Crystal & Space group & Theory & Interband ε2 (2 eV) \\
\hline
MoTi$_{4}$C$_{4}$N & P6$_{3}$/mmc & ML-r2SCAN & 16.1 \\
ZnCuTiW & F$\bar{4}$3m & ML-r2SCAN & 22.8 \\
RbHfSe2 & P-3m1 & ML-r²SCAN+rVV10 & 0.662 \\
Zn$_{3}$Au$_{4}$ & R$\bar{3}$ & ML-r2SCAN & 6.8 \\
InPd$_{6}$Mo & P$\bar{1}$ & ML-r2SCAN & 35.3 \\
AlCuPtMg & F$\bar{4}$3m & ML-r2SCAN & 3.10 \\
SnZn$_{6}$Al$_{2}$Mn$_{7}$ & P4/mmm & ML-r2SCAN & 19.0 \\
Ga$_{3}$FeCa & Pm$\bar{3}$m & ML-r2SCAN & 22.1 \\
HgAg$_{5}$SbO$_{6}$ & P$\bar{3}$1c & ML-r2SCAN & 2.43 \\
Ag$_{12}$IrY$_{4}$ & Im$\bar{3}$m & ML-r2SCAN & 13.5 \\
Zr4Ti12Ge7As2SeN9 & Pc & ML-r2SCAN & 19.1 \\
Sc3Ni2Hf4 & P-6m2 & ML-r2SCAN & 19.1 \\
K$_{3}$Ca$_{3}$Ge$_{4}$ & Amm2 & ML-r2SCAN & 10.0 \\
In$_{2}$AlPt$_{2}$NiZr$_{3}$ & Amm2 & ML-r2SCAN & 26.1 \\
La$_{2}$Rh$_{2}$Tb & I4/mmm & ML-r2SCAN & 18.9 \\
Ir$_{5}$Nb$_{4}$Ti & P4/mmm & ML-r2SCAN & 26.2 \\
Ta$_{4}$Ca$_{3}$ & Immm & ML-r2SCAN & 14.7 \\
NbCo2Y & Fm-3m & ML-r2SCAN & 25.2 \\
SrCaMg$_{2}$SiRh$_{5}$ & P4/mmm & ML-r2SCAN & 15.1 \\
Pd$_{2}$InSi & Pnma & ML-r2SCAN & 20.6 \\
Mg3Cr2RuRh22 & I-4m2 & ML-r2SCAN & 32.3 \\
ZrV4Be2 & C2/m & ML-r2SCAN & 24.3 \\
tetragonal In$_9$Al$_2$Bi & P4/mmm, no. 123 & ML-r2SCAN & 18.7 \\
BiHg$_{2}$In$_{5}$CaAs$_{6}$ & R$\bar{3}$m & ML-r2SCAN & 11.7 \\